ML-r²SCAN gives tetragonal Zn6IrRu (space group P4/n, #85) a formation energy per atom of -0.16 eV atom⁻¹.